Machine-learning estimates (not first-principles results):

[ML-RPBE] (10-11) rhombohedral FeGaB surface in R-3m, #166: S adsorption energy (RPBE) = -1.16 eV
[ML-r2SCAN] Ti21Ge11 in Amm2, (111) surface: adsorption energy E_ads of Cl at the r2SCAN level = -3.11 eV
[ML-RPBE] Li2TlInS4 in I-4, (100) surface: O adsorption energy (RPBE) = 1.41 eV
[ML-RPBE] ThTa2Ni3 in Cmmm, (010) surface: H adsorption energy (RPBE) = -0.73 eV
[ML-RPBE] (011) monoclinic CoPdTe4 surface in P2/m, #10: ΔE_CO* (RPBE) = -0.49 eV
[ML-r2SCAN] (001) orthorhombic Ti6ZnNiPd5S3 surface in Pmc21, #26: adsorption energy E_ads of F at the r2SCAN level = -1.43 eV
[ML-r2SCAN] VNb5 in Cmmm, (133) surface: NH3 adsorption energy (r2SCAN) = -1.11 eV
[ML-RPBE] ScRh2Ge in P4/mmm, (101) surface: ΔE_CH3* (RPBE) = 0.62 eV
[ML-RPBE] Hf5Ga3N4 in P63/mmc, (10-10) surface: H adsorption energy (RPBE) = -0.47 eV
[ML-r2SCAN] (1-22) triclinic ordered W0.5Mo0.5O2 surface in P-1, #2: adsorption energy E_ads of O at the r2SCAN level = -1.32 eV
[ML-r2SCAN] (01-11) trigonal Hf3C2As2 surface in P-3m1, #164: adsorption energy E_ads of F at the r2SCAN level = -1.84 eV
[ML-RPBE] (-211) triclinic Ba6Cr4Fe2Ge3O20 surface in P-1, #2: C adsorption energy (RPBE) = 3.46 eV
[ML-RPBE] (001) tetragonal ScRhN2 surface in P4/nmm, #129: H adsorption energy (RPBE) = -0.06 eV
[ML-r2SCAN] (111) cubic LaYInAl surface in F-43m, #216: adsorption energy E_ads of H at the r2SCAN level = -0.77 eV
[ML-RPBE] (11-2) triclinic ZrSe2 surface in P-1, #2: H adsorption energy (RPBE) = 0.65 eV
[ML-r2SCAN] (102) tetragonal Ti3In surface in P4/mmm, #123: adsorption energy E_ads of H at the r2SCAN level = -1.32 eV